compound, symmetry, functional, predicted SOC-corrected band gap [eV]
C28H28N2O8, P-1, ML-hybrid DFT (HSE06), 3.44
O5RhCu2, Pbam, ML-DFT (r2SCAN), 0.00
Au3Cu12Mn, P4/mmm, ML-DFT (r2SCAN), 0.00
MgSn3Ge4Te8, P3, ML-HSEsol, 0.57
GaPt2Zr2Sb, I-42d, ML-hybrid DFT (HSE06), 1.38
TaBa2KO5, Immm, ML-hybrid DFT (HSE06), 4.57
AgLaSrTe2S, Cmcm, ML-r²SCAN+rVV10, 1.14
AuLi2Sb, F-43m, ML-hybrid DFT (HSE06), 0.05